amorphous Sb36Ba31S33
functional: ML-r²SCAN+rVV10
remark: a learned potential made the glass
density: 5.1 g/cc

a-Ta₂O₅-HfO₂-SiO₂-La₂O₃ (25.9 mol% SiO₂, 23.1 mol% Ta₂O₅ and 12.9 mol% La₂O₃, balance HfO₂)
functional: ML-r²SCAN+rVV10
remark: a learned potential made the glass
density: 6.9 g/cc

a-SiO₂-La₂O₃-HfO₂ (23.9 mol% HfO₂ and 13.6 mol% La₂O₃, balance SiO₂)
functional: ML-r²SCAN+rVV10
remark: a learned potential made the glass
density: 4.8 g/cc

a-Ga₂O₃-ZnO-MgO (40 mol% ZnO and 6.2 mol% MgO, balance Ga₂O₃)
functional: ML-r²SCAN+rVV10
remark: a learned potential made the glass
density: 5.2 g/cc

amorphous Si43Ge28Se29
functional: ML-r²SCAN+rVV10
remark: a learned potential made the glass
density: 3.9 g/cc

a-W₀.₅₈Hf₀.₄₂OxNy (N/(N+O) = 0.5)
functional: ML-r²SCAN+rVV10
remark: a learned potential made the glass
density: 8.9 g/cc

amorphous Pb56Bi23Ba21 oxide
functional: ML-r²SCAN+rVV10
remark: a learned potential made the glass
density: 7.5 g/cc

a-As₁₉Ga₂₉Sb₄Se₄₈
functional: ML-r²SCAN+rVV10
remark: a learned potential made the glass
density: 4.8 g/cc

a-Sc₀.₅₁Al₀.₄₉O₁.₅
functional: ML-r²SCAN+rVV10
remark: a learned potential made the glass
density: 3.5 g/cc

a-S₂₃Sb₁₉Se₅₈
functional: ML-r²SCAN+rVV10
remark: a learned potential made the glass
density: 4.3 g/cc

amorphous Al₂O₃/Nb₂O₅/B₂O₃-doped SiO₂ (7 mol% Al₂O₃, 5.2 mol% Nb₂O₅ and 4.1 mol% B₂O₃)
functional: ML-r²SCAN+rVV10
remark: a learned potential made the glass
density: 2.4 g/cc

a-GaOxNy (N/(N+O) = 0.35)
functional: ML-r²SCAN+rVV10
remark: a learned potential made the glass
density: 5.3 g/cc